Machine-learning estimates, not calculations

crystal & space group & case & theory & remark & result \\
\hline
bixbyite In2O3 & Ia-3 & La on In's site next to Se on O's site & surrogate HSE & - & association energy (La_In× + Se_O•••• ⇌ (La_In–Se_O)••••, energy released on pairing) 0.36 eV \\
hexagonal gallium nitride & - & Ag_Ga–Si_Ga pair & ML-estimated HSE & shallow levels aren't counted & acceptor level (0/-1) above E_v 1.25 eV \\
cubic diamond (carbon) & - & As_C–Sc_C pair & surrogate HSE & shallow levels aren't counted & double donor level (+2/+1) above E_v 0.87 eV \\
monoclinic hafnia & - & V_Hf–Cu_i pair & ML-predicted HSE & - & association energy (Fermi level at the host's own trapped hole's level, energy released on pairing) 0.73 eV \\